Machine-learning estimates, not calculations

1. Cu2O (Pn-3m), Ge on Cu's site next to Y on Cu's site: surrogate HSE06 hybrid DFT pair binding energy for neutral defects (> 0 is attractive) 0.13 eV
2. bixbyite In2O3, nearest-neighbor Se_O–Te_O pair: ML-estimated HSE06 hybrid DFT pair binding energy for n-type limit, E_F = E_c (> 0 is attractive) 0.34 eV
3. baddeleyite (ZrO2), nearest-neighbor Cu_Zr–N_O pair: ML-HSE06 hybrid DFT pair binding energy for (Cu_Zr-N_O)⁰ formed from Cu_Zr¹⁻ + N_O¹⁺ (> 0 is attractive) 2.54 eV
4. wurtzite GaN (#186), nearest-neighbor As_N–C_i pair: ML-estimated HSE06 hybrid DFT pair binding energy for (As_N-C_i)²⁺ formed from As_N⁰ + C_i²⁺ (> 0 is attractive) 0.69 eV
5. monoclinic HfO2 (#14), nearest-neighbor Lu_Hf–N_i pair: ML-HSE06 hybrid DFT pair binding energy for (Lu_Hf-N_i)⁰ formed from Lu_Hf¹⁻ + N_i¹⁺ (> 0 is attractive) 0.55 eV
6. 3C-SiC (F-43m), Ge on Si's site next to interstitial K: ML-predicted HSE06 hybrid DFT pair binding energy for neutral defects (> 0 is attractive) 0.06 eV
7. β-Ga2O3, Cl dopant on an O site neighboring a vanadium interstitial defect: surrogate HSE06 hybrid DFT pair binding energy for (Cl_O-vanadium_i)³⁺ formed from Cl_O¹⁺ + vanadium_i²⁺ (> 0 is attractive) -0.88 eV
8. h-BN (P63/mmc), Lu on B's site next to Sc on B's site: surrogate HSE06 hybrid DFT pair binding energy for n-type limit, E_F = E_c (> 0 is attractive) 0.71 eV
9. HfSiO4 (#141), nearest-neighbor Y_Si–Zr_Hf pair: ML-HSE06 hybrid DFT pair binding energy for (Y_Si-Zr_Hf)⁰ formed from Y_Si⁰ + Zr_Hf⁰ (> 0 is attractive) 0.19 eV
10. cubic GaAs, nearest-neighbor As_Ga–In_Ga pair: ML-predicted HSE06 hybrid DFT pair binding energy for (As_Ga-In_Ga)¹⁺ formed from As_Ga¹⁺ + In_Ga⁰ (> 0 is attractive) 0.03 eV
11. diamond cubic Si (Fd-3m), Ag on Si's site next to B on Si's site: ML-estimated HSE06 hybrid DFT pair binding energy for neutral defects (> 0 is attractive) 0.8 eV
12. zinc-blende InP (F-43m), C on P's site next to Na on In's site: ML-HSE06 hybrid DFT pair binding energy for neutral defects (> 0 is attractive) 0.78 eV
13. zinc-blende SiGe (#216), nearest-neighbor N_Ge–N_Si pair, an ordered alloy: ML-estimated HSE06 hybrid DFT pair binding energy for neutral defects (> 0 is attractive) 1.85 eV
14. anatase TiO2 (I41/amd), I on O's site next to I on O's site: surrogate HSE06 hybrid DFT pair binding energy for neutral defects (> 0 is attractive) -0.07 eV
15. 2H-MoS2, nearest-neighbor Al_Mo–Cu_i pair: ML-estimated HSE06 hybrid DFT pair binding energy for (Al_Mo-Cu_i)²⁻ formed from Al_Mo³⁻ + Cu_i¹⁺ (> 0 is attractive) 1.68 eV
16. α-quartz SiO2 (P3221), Ag on Si's site next to interstitial F: ML-predicted HSE06 hybrid DFT pair binding energy for (Ag_Si-F_i)¹⁻ formed from Ag_Si¹⁻ + F_i⁰ (> 0 is attractive) 1.65 eV
17. C (Fd-3m), P on C's site next to interstitial H: ML-predicted HSE06 hybrid DFT pair binding energy for neutral defects (> 0 is attractive) 2.38 eV
18. InGaZnO4 (P2/m), N on O's site next to Sc on Zn's site, an ordered alloy: ML-estimated HSE06 hybrid DFT pair binding energy for p-type limit, E_F = E_v (> 0 is attractive) -2 eV
19. w-AlN, nearest-neighbor Ga_Al–Si_N pair: surrogate HSE06 hybrid DFT pair binding energy for (Ga_Al-Si_N)¹⁻ formed from Ga_Al⁰ + Si_N¹⁻ (> 0 is attractive) 0.38 eV
20. α-quartz GeO2 (P3121), Al on Ge's site next to Sr on Ge's site: ML-predicted HSE06 hybrid DFT pair binding energy for (Al_Ge-Sr_Ge)⁰ formed from Al_Ge⁰ + Sr_Ge⁰ (> 0 is attractive) 1.62 eV
21. ZnTe (F-43m), Cl on Te's site next to Mg on Zn's site: estimated HSE06 hybrid DFT pair binding energy for (Cl_Te-Mg_Zn)¹⁺ formed from Cl_Te¹⁺ + Mg_Zn⁰ (> 0 is attractive) 0.41 eV
22. CuAu-I ordered InGaAs2 (#115), nearest-neighbor Sr_In–V_In pair, an ordered alloy: estimated HSE06 hybrid DFT pair binding energy for n-type limit, E_F = E_c (> 0 is attractive) 0.01 eV
23. β-Si3N4, nearest-neighbor C_N–Li_i pair: surrogate HSE06 hybrid DFT pair binding energy for (C_N-Li_i)²⁻ formed from C_N¹⁻ + Li_i¹⁻ (> 0 is attractive) -0.19 eV
24. cubic Y2O3 (Ia-3), In on Y's site next to P on Y's site: ML-HSE06 hybrid DFT pair binding energy for (In_Y-P_Y)³⁻ formed from In_Y¹⁻ + P_Y²⁻ (> 0 is attractive) 0.49 eV